Rough figures, taken from calculations and perturbed at random.

For a system consisting of K in Ti at 500 K, the approximate r²SCAN intergranular segregation free energy is -0.3 eV.
The approximate r²SCAN data give the intergranular segregation free energy for O in Co at 750 K as -0.9 eV.
The value we adopt for the approximate r²SCAN intergranular segregation free energy of F in Ag at 850 K is about -0.66 eV.
For reference, the approximate r²SCAN intergranular segregation free energy for O-doped Mo at 900 K is about -2.47 eV.
[approximate r²SCAN] The intergranular segregation free energy for Ir-doped Au at 700 K is about 0.08 eV.
Estimated intergranular segregation free energy for Ru in Cu at 600 K (approximate r²SCAN): about -0.04 eV.
For reference, the approximate r²SCAN intergranular segregation free energy for Sb-doped W at 400 K is -2.05 eV.
If approximate r²SCAN is used for Cl-doped Au at 400 K, the resulting intergranular segregation free energy is about -0.81 eV.
The entry for Br-doped Al at 550 K records the approximate r²SCAN intergranular segregation free energy as about -1.59 eV.
Here the intergranular segregation free energy for Os-doped Ag at 450 K is given by approximate r²SCAN as about -0.1 eV.
For the intergranular segregation free energy of Hf solute in hcp Co at 600 K, approximate r²SCAN yields -0.6 eV.
In the approximate r²SCAN description of Mg-doped Ta at 850 K, the intergranular segregation free energy is about -0.74 eV.
The short answer is that the approximate r²SCAN intergranular segregation free energy for Cu-doped Ru at 700 K is -0.27 eV.
